Machine-learning estimates, not calculations

compound; method; remark; work of separation [J/m²]
P213 PdGa(110) on Fm-3m NaCl(110); ML-estimated r²SCAN+rVV10; this method failed a lab check: work of separation; 0.47
Fm-3m Ba2MgWO6(110) covered by Fm-3m Al(110); ML-estimated r²SCAN+rVV10; this method failed a lab check: work of separation; 1.64
F-43m BeSe(100) covered by Fm-3m Ca(110); ML-estimated r²SCAN+rVV10; this method failed a lab check: work of separation; 1.4
P42/nmc HfO2(001) covered by Fm-3m K2S(111); ML-estimated r²SCAN+rVV10; -; 0.3
R-3m RbHoS2(10-11) covered by Fm-3m NbN(100); ML-estimated r²SCAN+rVV10; this method failed a lab check: work of separation; 0.66
P4/mmm TiAl(101) covered by I4/mcm Ni2B(101); ML-estimated r²SCAN+rVV10; -; 4.51
Cmcm BaPd(111) on Cmcm YGe3(010); ML-estimated r²SCAN+rVV10; -; 1.98
P63/mcm Zr5Al3C(10-10) covered by P21/m ZrTe3(001); ML-estimated r²SCAN+rVV10; -; 1.5
Pbcn W2C(101) covered by Pm-3n Mo3Ge(111); ML-estimated r²SCAN+rVV10; -; 5.24
Fm-3m Ir(111) covered by Pm-3m CoGa(111); ML-estimated r²SCAN+rVV10; -; 4.56
Pnma Pt2Ge3(100) on Fm-3m TaN(100); ML-estimated r²SCAN+rVV10; -; 2.17
Cmcm CaAg(010) covered by I41/amd YSi2(001); ML-estimated r²SCAN+rVV10; -; 1.72
Pd(111)–NbSi2(11−21) interface; ML-estimated r²SCAN+rVV10; this method has passed no lab check, and failed one on pairs that react; 4.55
F-43m BeSe(100) covered by Fm-3m Pt(110); ML-estimated r²SCAN+rVV10; this method failed a lab check: work of separation; 2.27
P213 PdGa(100) covered by P63/mmc Nd(0001); ML-estimated r²SCAN+rVV10; -; 2.67
P42/mnm MgTa2O6(100) covered by F-43m BP(100); ML-estimated r²SCAN+rVV10; -; 1.83
Fm-3m HoTe(100) covered by P63/mmc PdTe(10-10); ML-estimated r²SCAN+rVV10; -; 1.13
P-3m1 La2O3(0001) covered by P3121 BiPO4(0001); ML-estimated r²SCAN+rVV10; -; 1.01
Cmc21 Rb2Se3(010) covered by Fd-3m YPt2(100); ML-estimated r²SCAN+rVV10; this method failed a lab check: work of separation; 1.49
P4/mmm NbRu(101) covered by I4/mcm Zr2Si(001); ML-estimated r²SCAN+rVV10; -; 4.1
I-4 Cu2ZnSnS4(100) covered by Pm-3m VRh3(110); ML-estimated r²SCAN+rVV10; this method failed a lab check: work of separation; 2.67
Pnma SnSe(100) covered by Pm-3m ZrIr3(111); ML-estimated r²SCAN+rVV10; this method failed a lab check: work of separation; 1.96
P63/mmc Ti2GaN(0001) covered by Pm-3n V3Sn(100); ML-estimated r²SCAN+rVV10; -; 4.06
Fm-3m VH2(111) covered by Fd-3m PrPt2(110); ML-estimated r²SCAN+rVV10; -; 2.39